Task: estimate the ML-r²SCAN result for the Mo₃S₄/c-BN(110) metal-semiconductor junction.
Answer: interface energy 3.39 J/m²

Q: What does ML-r²SCAN+rVV10 with HSE06 band edges give for C(111) [Fd3̄m] on a BaSiO₃(001) [P2₁2₁2₁] substrate?
A: The valence offset (film less substrate) is 1.95 eV.

Q: What does ML-r²SCAN give for Er2V3Si2B2RhO19 (P321) (remark: without LO-TO splitting)?
A: The top optical phonon is 1226 cm-1.

Q: What does ML-r²SCAN give for Ca₃Y₄S₈ (R3̄m, No. 166)?
A: The shear modulus is 45.9 GPa.